Estimated by a model fitted to DFT

| Formula | Space group | Case | Functional | Remark | Result |
|---|---|---|---|---|---|
| 4H-SiC | - | nearest-neighbor pair of a nickel atom at an interstitial site and calcium replacing a silicon atom | ML-estimated HSE06 | - | equilibrium binding energy at the conduction band's bottom 0.47 eV |
| Ge | Fd-3m | Ag_Ge-V_Ge pair carrying total charge +1, diamond-cubic | estimated r2SCAN | - | migration barrier 0.85 eV |
| cubic Y2O3 | Ia-3 | In replacing an Y atom next to a N interstitial | estimated HSE06 | - | complex binding energy, In_Y(0) + N_i(-1) → In_Y–N_i(-1) 0.32 eV |
| zinc-blende GaSb | - | 1NN complex of Cl substituting for Sb with Be at a site normally held by Ga | surrogate HSE06 | shallow levels aren't counted | thermodynamic +1/0 level above the valence band 0.56 eV |